Neural-network predictions for possibly hypothetical materials (not calculations)

When AgAsSe3 (Pnma) is calculated with ML-hybrid DFT (HSE06), the predicted minimum direct band gap is 1.08 eV.
When Cd$_{2}$SeO (Pbca) is calculated with ML-r2SCAN+rVV10, the F$_{vib}$(600 K) is -176 meV atom⁻¹.
We ran ML-DFT (r2SCAN) on Rh$_{2}$Zn$_{3}$Ni$_{2}$ (P6$_{3}$/mmc) and found that its imaginary part of the interband dielectric function at 1.25 eV is 33.7.
We ran ML-DFT (r2SCAN) on Mn2Fe4Sn2C (Cm) and found that its N(E$_{F}$) is 0.480 per eV per atom.
We ran ML-DFT (r2SCAN) on a neutral Al vacancy in Ir3Al (Fm-3m) (Al-rich) and found that its unrelaxed formation energy E$_{f}$ is 3.34 eV.
We ran ML-DFT (r2SCAN) on Sr$_{3}$Pd$_{4}$Hf$_{4}$ (Immm) and found that its small-sphere absorption in water over the 400–700 nm range is 22.2 μm²/μm³.
When InBaCsTe$_{3}$ (Pnma) is calculated with ML-DFT (r2SCAN), the electronic band gap at the r2SCAN level without SOC is 1.70 eV.
We ran ML-r2SCAN+rVV10 shifted to the HSE06 gap on Li2SeBr6 (P-31m) and found that its zero-frequency electronic birefringence Δn(0) is 0.071.
We ran ML-DFT (r2SCAN) on La$_{4}$RhCu$_{2}$ (C2/m) and found that its charge-current spin polarization P$_{j}$ is 0 %.
When SrMn$_{4}$O$_{6}$ (P2$_{1}$) is calculated with ML-r2SCAN+U shifted to the HSE06 gap, the direct optical absorption onset E$_{onset}$ at 10 μm⁻¹ is 2.27 eV.
We ran ML-r2SCAN+rVV10 on CuPd(110)/ceria(111) (remark: this method failed a lab check) and found that its work of adhesion W$_{ad}$ (at most 2γ_metal) is 1.39 J m⁻².
We ran ML-DFT (r2SCAN) on Sc$_{2}$TiGa (P4/mmm) and found that its lowest plasma frequency ω$_{p}$ is 2.21 eV.
When Ba$_{6}$Mo$_{3}$S$_{14}$ (P3) is calculated with ML-r2SCAN+U, the separation of the two highest valence bands in the VBM spin channel is 0.012 eV.
When Pt$_{4}$Ga$_{3}$B (P4/mmm) is calculated with ML-DFT (r2SCAN), the stiffness coefficient c$_{12}$ is 139 GPa.
We ran ML-r2SCAN+U on Mg4Sn6PoO18 (P63mc) and found that its predicted minimum direct band gap is 2.65 eV.
We ran ML-r2SCAN, against HSE06's band edges on a ruthenium dopant on an aluminum site in Al$_{2}$SiTe (I$\bar{4}$2d) and found that its deepest defect level measured from the nearest band edge is 0.68 eV.